Surrogate-model predictions

[ML-estimated DFT-HSE06] hexagonal La2O3 (P-3m1), interstitial Cu next to interstitial vanadium (V, which isn't a vacancy): complex binding energy for Cuᵢ⁺ + vanadiumᵢ⁺ -> (Cuᵢ-vanadiumᵢ)²⁺ (energy cost of separating the pair) = 0.31 eV